Estimated by a model fitted to DFT

Formula; Symmetry; System; Theory; Remark; Result
4H-carborundum; P63mc; Co_i–Sc_Si center; estimated HSE06; shallow levels aren't counted; transition level below conduction band (0/-1) 0.19 eV
wurtzite zinc(II) oxide; -; vacancy-mediated phosphorus diffusion on the oxygen sublattice, +1 charge state; ML-estimated HSE06; -; migration barrier 2.07 eV
wurtzite aluminium nitride; -; Na_i–Fe_Al center; surrogate HSE06; -; binding energy (positive if they attract) (Fe_Al(-1) + Na_i(+1) + e⁻ → Fe_Al–Na_i(-1)) 1.09 eV
zinc blende cadmium(II) telluride; -; P_Te–F_Te center; ML-predicted HSE06; shallow levels aren't counted; transition level above valence band (+2/0) 0.01 eV
tetragonal strontium titanium oxide; -; N_i–Ta_Sr center; estimated HSE06; -; binding energy (positive if they attract) (between neutral defects) 1.91 eV
HfSiO4; I41/amd; Lu on Si's site next to Ta on Si's site; ML-predicted HSE06; shallow levels aren't counted; transition level above valence band (+2/+1) 0.35 eV
α-quartz silicon dioxide; P3221; S_O–Be_Si center; ML-estimated HSE06; -; binding energy (positive if they attract) (between neutral defects) 4.26 eV
hexagonal La2O3; P-3m1; In on La's site next to a vacancy of O; ML-predicted HSE06; shallow levels aren't counted; transition level above valence band (0/-2) 4.71 eV
monoclinic zirconium oxide; -; Fe_i–La_Zr center; estimated HSE06; -; binding energy (positive if they attract) (La_Zr(-1) + Fe_i(-1) → La_Zr–Fe_i(-2)) 0.21 eV
magnesia; Fm-3m; Lu_Mg–F_O center; estimated HSE06; -; binding energy (positive if they attract) (F_O(+1) + Lu_Mg(+1) → F_O–Lu_Mg(+2)) -0.64 eV
rutile germanium oxide; P42/mnm; Si_Ge–Fe_Ge center; ML-estimated HSE06; shallow levels aren't counted; transition level above valence band (+2/+1) 0.14 eV
cubic diamond (carbon); -; complex of the vanadium interstitial and a carbon vacancy; estimated HSE06; shallow levels aren't counted; transition level above valence band (+2/+1) 0.37 eV
β-trisilicon tetranitride; P63/m; Fe_i–Hf_Si center; ML-predicted HSE06; -; binding energy (positive if they attract) (Hf_Si(0) + Fe_i(+1) → Hf_Si–Fe_i(+1)) 0.39 eV
ferroelectric orthorhombic hafnium dioxide; -; Cr_i–W_Hf center; estimated HSE06; shallow levels aren't counted; transition level above valence band (+3/+2) 2.71 eV
ordered Hf0.5Zr0.5O2; Pc; N_O–Ba_Zr center, alloy with ordered site occupancy; ML-HSE06; shallow levels aren't counted; transition level above valence band (0/-1) 2.21 eV
α-aluminium oxide; -; Sc_Al–Ca_Al center; ML-predicted HSE06; -; binding energy (positive if they attract) (Ca_Al(0) + Sc_Al(0) → Ca_Al–Sc_Al(0)) 0.27 eV
sinoite (disilicon dinitride oxide); -; V_N–Cu_Si center; ML-estimated HSE06; -; binding energy (positive if they attract) (Cu_Si(-2) + v_N(0) → Cu_Si–v_N(-2)) 3.94 eV
diamond cubic elemental silicon; -; Li_i–S_Si center; ML-estimated HSE06; shallow levels aren't counted; transition level above valence band (+1/0) 1.05 eV
fluorite-type calcium difluoride; -; vacancy-mediated scandium diffusion on the calcium sublattice, -1 charge state; ML-predicted r²SCAN; -; migration barrier 2.55 eV
2H-molybdenum(IV) sulfide; -; Cu_i–Si_Mo center; ML-predicted HSE06; -; binding energy (positive if they attract) (between neutral defects) 1.75 eV
cubic BAs; F-43m; F on As's site next to interstitial C; ML-estimated HSE06; shallow levels aren't counted; transition level above valence band (+2/+1) 0.18 eV
CuAu-I ordered In0.5Ga0.5As; -; As_i–Nb_Ga center, alloy with ordered site occupancy; ML-estimated HSE06; shallow levels aren't counted; transition level above valence band (+1/0) 0.63 eV
rhombohedral perovskite lanthanum aluminum oxide; -; Sr_Al–Ga_La center; ML-predicted HSE06; -; binding energy (positive if they attract) (Fermi level at the valence band's top) 0.81 eV
β-gallia; -; Mn_i–Be_i center; ML-predicted HSE06; -; binding energy (positive if they attract) (between neutral defects) 0.5 eV